Approximate values from a learned model (not simulated directly)

Calculations on melt-quenched amorphous In0.4Si0.4Se0.2 with ML-r²SCAN with HSE06's shift (remark: a learned potential made the glass; this method failed a lab check) yield an estimated Tauc bandgap E_g of 0.7 eV.
Calculations on melt-quenched amorphous S47Ag31B22 with ML-r²SCAN with HSE06's shift (remark: a learned potential made the glass; this method failed a lab check) yield an estimated Tauc bandgap E_g of 2.3 eV.
Calculations on melt-quenched amorphous Si0.91Y0.09OxNy (N/(N+O) = 0.91) with ML-r²SCAN with HSE06's shift (remark: a learned potential made the glass; this method failed a lab check) yield an estimated Tauc bandgap E_g of 4.4 eV.
With ML-r²SCAN with HSE06's shift, we obtain for melt-quenched amorphous Si0.76Ge0.24O2 (remark: a learned potential made the glass; this method failed a lab check) an estimated Tauc bandgap E_g of 6.1 eV.
With ML-r²SCAN with HSE06's shift, we obtain for melt-quenched amorphous SnO2-Y2O3-HfO2 (21.8 mol% HfO2 and 14.9 mol% Y2O3, balance SnO2) (remark: a learned potential made the glass; this method failed a lab check) an estimated Tauc bandgap E_g of 3.5 eV.
With ML-r²SCAN with HSE06's shift, we obtain for melt-quenched amorphous SiO2-BaO-Al2O3-Sc2O3 (35.9 mol% BaO, 5.4 mol% Al2O3 and 3.3 mol% Sc2O3, balance SiO2) (remark: a learned potential made the glass; this method failed a lab check) an estimated Tauc bandgap E_g of 6.2 eV.
Calculations on melt-quenched amorphous B2O3/Al2O3-doped WO3 (11.8 mol% B2O3 and 5.9 mol% Al2O3) with ML-r²SCAN with HSE06's shift (remark: a learned potential made the glass; this method failed a lab check) yield an estimated Tauc bandgap E_g of 4.1 eV.
Calculations on amorphous As49Te31Se20 with ML-r²SCAN with HSE06's shift (remark: a learned potential made the glass; this method failed a lab check) yield an estimated Tauc bandgap E_g of 0.9 eV.
Calculations on melt-quenched amorphous ZrO2-Nb2O5-TiO2 (27.7 mol% TiO2 and 20.5 mol% Nb2O5, balance ZrO2) with ML-r²SCAN with HSE06's shift (remark: a learned potential made the glass; this method failed a lab check) yield an estimated Tauc bandgap E_g of 4.2 eV.
With ML-r²SCAN with HSE06's shift, we obtain for melt-quenched amorphous Al0.58B0.23Si0.19OxNy (N/(N+O) = 0.81) (remark: a learned potential made the glass; this method failed a lab check) an estimated Tauc bandgap E_g of 4.4 eV.
Calculations on melt-quenched amorphous Se58Ag20S14La8 with ML-r²SCAN with HSE06's shift (remark: a learned potential made the glass; this method failed a lab check) yield an estimated Tauc bandgap E_g of 0.9 eV.
Calculations on melt-quenched amorphous TiO2-HfO2-SiO2-SrO (24 mol% HfO2, 21 mol% SiO2 and 18 mol% SrO, balance TiO2) with ML-r²SCAN with HSE06's shift (remark: a learned potential made the glass; this method failed a lab check) yield an estimated Tauc bandgap E_g of 4.5 eV.
Calculations on amorphous Ni75B25 oxide with ML-r²SCAN with HSE06's shift (remark: a learned potential made the glass; this method failed a lab check) yield an estimated Tauc bandgap E_g of 4.3 eV.
Calculations on amorphous Ni74Al16Ti10 oxide with ML-r²SCAN with HSE06's shift (remark: a learned potential made the glass; this method failed a lab check) yield an estimated Tauc bandgap E_g of 4.1 eV.
With ML-r²SCAN with HSE06's shift, we obtain for melt-quenched amorphous Ta2O5-PbO-SiO2 (42.9 mol% Ta2O5 and 7.1 mol% SiO2, balance PbO) (remark: a learned potential made the glass; this method failed a lab check) an estimated Tauc bandgap E_g of 4.2 eV.
With ML-r²SCAN with HSE06's shift, we obtain for amorphous Sn23Te77 (remark: a learned potential made the glass; this method failed a lab check) an estimated Tauc bandgap E_g of 0.3 eV.